Machine-learning estimates, not calculations

surrogate r2SCAN+rVV10 run on β-Co(110) grown on Ni2Ge(100) finished: work of separation = 3.44 J/m²
surrogate r2SCAN+rVV10 run on hexagonal MoTe2(0001) grown on NaI(110) finished: work of separation = 0.22 J/m²
surrogate r2SCAN+rVV10 run on Pt(001)/NbC(110) (rock salt type) stack (remark: this method has passed no lab check, and failed one on pairs that react) finished: work of separation = 4.69 J/m²
surrogate r2SCAN+rVV10 run on ZrRh3(110) grown on HoMg(100) finished: work of separation = 4.32 J/m²
surrogate r2SCAN+rVV10 run on TiN(001) on KTaO3(110) (cubic perovskite structure) (remark: this method failed a lab check: a work of adhesion's change between two substrates) finished: work of separation = 1.1 J/m²
surrogate r2SCAN+rVV10 run on TiC(100) grown on CaCl2(110) (remark: this method failed a lab check: work of separation) finished: work of separation = 0.31 J/m²
surrogate r2SCAN+rVV10 run on LaZn5(0001) grown on CdTe(111)B (remark: this method failed a lab check: work of separation) finished: work of separation = 1.09 J/m²
surrogate r2SCAN+rVV10 run on Ni3Sn4(001) grown on YPt3(100) finished: work of separation = 3.85 J/m²
surrogate r2SCAN+rVV10 run on ScPt3(100) grown on NdB3O6(10-1) (remark: this method failed a lab check: work of separation) finished: work of separation = 1.21 J/m²
surrogate r2SCAN+rVV10 run on Ni(001)/SiO2(001) (α-cristobalite structure) stack (remark: this method failed a lab check: a work of adhesion's change between two substrates) finished: work of separation = 2.14 J/m²
surrogate r2SCAN+rVV10 run on TiAl3(112) grown on TbHg(110) finished: work of separation = 2.39 J/m²
surrogate r2SCAN+rVV10 run on Au(111)/Al2SiO5(101) (andalusite type) stack (remark: this method failed a lab check: a work of adhesion's change between two substrates) finished: work of separation = 0.45 J/m²
surrogate r2SCAN+rVV10 run on ScPt(111) grown on Li2CeP2(0001) (remark: this method failed a lab check: work of separation) finished: work of separation = 1.5 J/m²
surrogate r2SCAN+rVV10 run on Zr2InN(0001) grown on BaMgF4(010) (remark: this method failed a lab check: work of separation) finished: work of separation = 0.48 J/m²
surrogate r2SCAN+rVV10 run on Bi(0001)/NbSi2(0001) (C40 type) stack (remark: this method has passed no lab check, and failed one on pairs that react) finished: work of separation = 1.29 J/m²
surrogate r2SCAN+rVV10 run on Pt2Si(101) grown on V3Sb(111) finished: work of separation = 4.15 J/m²
surrogate r2SCAN+rVV10 run on AuSn(10-11) grown on TeO3(12-32) (remark: this method failed a lab check: work of separation) finished: work of separation = 2.41 J/m²
surrogate r2SCAN+rVV10 run on TaTe2(20-1) grown on PtIn2(110) finished: work of separation = 0.84 J/m²
surrogate r2SCAN+rVV10 run on TbAs(100) grown on LaYO3(001) (remark: this method failed a lab check: work of separation) finished: work of separation = 1.05 J/m²
surrogate r2SCAN+rVV10 run on TaN(10-10) (P-62m) grown on LiZnP(110) (remark: this method failed a lab check: work of separation) finished: work of separation = 1.87 J/m²
surrogate r2SCAN+rVV10 run on Fm-3m Co2FeSi(110) on Pm-3m CuAu3(110) finished: work of separation = 3.12 J/m²
surrogate r2SCAN+rVV10 run on BaMoO3(110) grown on Au(111) finished: work of separation = 1.02 J/m²
surrogate r2SCAN+rVV10 run on Pm-3m LaZn(110) on P21/c Pd7Se2(001) finished: work of separation = 3.2 J/m²
surrogate r2SCAN+rVV10 run on Fm-3m SrF2(111) on I222 Ag2BaSnS4(100) finished: work of separation = 0.42 J/m²